Neural-network predictions for materials that may not exist

compound, space group, case, theory, remark, ionization energy [eV]
YCu2O4, I41/a, (001) surface, ML-DFT (r2SCAN), -, 5.2
PrAsSe (1 0 1) surface, "Pnma, No. 62", -, ML-DFT (r2SCAN), 4f levels left out, 4.3
ordered Cd0.5Hg0.5GeAsP (1 -2 0) surface, "P1, No. 1", -, ML-DFT (r2SCAN), -, 5.3
SrAg2V4O12 (2 0 1) surface, "P4/nbm, No. 125", -, ML-DFT (r2SCAN), -, 6.5